Surrogate-model predictions

| Compound | Functional | Work of separation [J/m²] |
|---|---|---|
| Pd(111) on top of Fe2B(101) | ML-predicted r²SCAN+rVV10 | 3.94 |